Task: estimate the ML-r2SCAN+rVV10 with HSE06 band edges result for the Ru(0001)/ML PdSe2 junction (remark: this method failed a lab check).
Answer: electron Schottky barrier 1.07 eV

Task: estimate the ML-r2SCAN+rVV10 result for amorphous P56W37Co7 oxide (remark: a learned potential made the glass).
Answer: energy of formation from the elements -2.22 eV atom⁻¹

Q: What does ML-DFT-r2SCAN give for Co–Ta–Nb glass (76 at.% Co, 19 at.% Ta and 5 at.% Nb) (remark: a learned potential made the glass)?
A: The energy of formation from the elements is 0.06 eV atom⁻¹.

Q: What does ML-HSE06 + SOC give for InxGa1−xSb (x = 0.6875)/InSb on a (001) In0.875Ga0.125Sb substrate (remark: this method failed a lab check)?
A: The VBO (first layer − the second layer) is 0.02 eV.

Task: estimate the ML-DFT-r2SCAN result for gallium sesquitelluride [Cmc21].
Answer: r2SCAN-calculated ε_inf 9.6

Q: What does ML-DFT-r2SCAN give for Li2HfMg2Sc2HN5 [I-4m2]?
A: The ΔEf is -1.36 eV atom⁻¹.

Q: What does ML-r2SCAN+D3 give for amorphous Si–Te–Se (33 at.% Si, 43 at.% Te and 24 at.% Se) (remark: a learned potential made the glass)?
A: The form. energy is -0.12 eV atom⁻¹.

Task: estimate the ML-r2SCAN+rVV10 with HSE06 band edges result for F-43m ZnS(110) contacted by C2/m Ni3Sn4(001) (remark: this method failed a lab check).
Answer: electron Schottky barrier 1.59 eV

Task: estimate the ML-DFT-r2SCAN result for B in Ti at 500 K.
Answer: Gibbs energy of GB segregation -0.42 eV

Q: What does an ML model of the study of a defect (r2SCAN, against HSE06's band edges, with one trapped carrier's self-interaction removed) give for the H interstitial (H(i)) in Mg2AsN3 [Cmc21] (remark: further charges may be stable)?
A: The defect formation energy (DFE) with EF at the center of the band gap, under defect-favoring growth conditions is 1.24 eV.

Q: What does ML-r2SCAN+rVV10 give for RbSb2S4 [P-1]?
A: The average electron effective mass is 0.57 m_e.

Q: What does ML-DFT-HSE06 give for a missing O atom (v(O)) in yttrium sesquioxide [Ia-3] (remark: further charges may be stable)?
A: The (1+/0) thermodynamic transition level above the valence band edge is 4.22 eV.

Task: estimate the ML-r2SCAN with hybrid band edges result for amorphous Sn0.8B0.2O1.38N0.35 on GaN (remark: a learned potential made the glass; this method failed a lab check).
Answer: CBO (insulator − the semiconductor) -0.29 eV

Q: What does ML-r2SCAN+rVV10 give for amorphous Al0.45Ge0.28Ga0.23P0.04Ox (remark: a learned potential made the glass)?
A: The elastic modulus is 111 GPa.

Q: What does ML-r2SCAN+rVV10 give for Nb2AgSe4 (2L) (remark: this method failed a lab check)?
A: The work of adhesion is 0.413 J m-2.

Q: What does ML-r2SCAN+rVV10 give for Os(0001) on NiGe(111) (MnP structure) (remark: this method failed a lab check)?
A: The interfacial work of separation is 3.71 J m-2.

Task: estimate the ML-r2SCAN with HSE06's shift result for amorphous Zr0.68Hf0.18Sr0.14Ox (remark: a learned potential made the glass; this method failed a lab check).
Answer: estimated Tauc optical gap 5.21 eV

Task: estimate the ML-r2SCAN+rVV10 result for amorphous HfAlLuOx (Hf:Al:Lu = 79:14:7) (remark: a learned potential made the glass).
Answer: energy of formation from the elements -3.68 eV atom⁻¹

Task: estimate the ML-DFT-r2SCAN result for amorphous Fe66B27N7 (remark: a learned potential made the glass).
Answer: density 7.02 g/cm^3

Q: What does ML-r2SCAN with hybrid band edges give for the amorphous Ta2Hf2O9/4H-SiC interface (remark: a learned potential made the glass; this method failed a lab check)?
A: The CBO (insulator − the semiconductor) is 0.52 eV.

Q: What does ML-r2SCAN with HSE06 band edges give for Ca5Au3 on an InAlAs2(001) substrate (remark: this method failed a lab check)?
A: The electron Schottky barrier is 0.14 eV.

Task: estimate the ML-r2SCAN+rVV10 result for amorphous Hf0.61Mg0.39Ox (remark: a learned potential made the glass).
Answer: energy of formation from the elements -3.49 eV atom⁻¹

Task: estimate the ML-DFT-HSE06 result for Ag2HfIrO5 [P21/c].
Answer: estimated band gap 0.92 eV

Task: estimate the ML-DFT-r2SCAN result for Ba2PtGe2 [Cmmm].
Answer: ΔEf -0.76 eV atom⁻¹

Task: estimate the ML-DFT-r2SCAN result for a neutral missing O atom (v(O)) in SnTi2O6 [Pbcn] (O-rich).
Answer: formation enthalpy 4.27 eV

Q: What does an ML model of the study of a defect (r2SCAN, against HSE06's band edges) give for a P-for-Se substitution (P(Se)) in copper tantalum selenide [P-43m] (remark: further charges may be stable)?
A: The defect formation energy (DFE) with EF at the center of the band gap, under defect-favoring growth conditions is 0.81 eV.

Q: What does ML-DFT-r2SCAN give for Rh11Sb3O24 [P1]?
A: The ΔEf is -1.05 eV atom⁻¹.

Q: What does an ML model of the study of adsorption in HSE06+D4 (starting from r2SCAN's structures) give for Ti6MnGe (001) [Pmna]?
A: The adsorption energy E_ads of CO calculated using HSE06 with the D4 dispersion correction is -3.69 eV.

Task: estimate the ML-r2SCAN+rVV10 result for Au2Te3O10 (2L) (remark: this method failed a lab check).
Answer: work of adhesion 0.583 J m-2

Q: What does ML-DFT-r2SCAN give for Rb2PbPuS4 [P2/m]?
A: The average electron effective mass is 10.0 m_e.

Q: What does ML-DFT-r2SCAN give for Ca16CuSi7O32 (010) [P1]?
A: The surface energy per unit area is 0.98 J m-2.

Task: estimate the ML-r2SCAN with HSE06's shift result for amorphous Cu63Nb37 oxide (remark: a learned potential made the glass; this method failed a lab check).
Answer: estimated Tauc optical gap 3.71 eV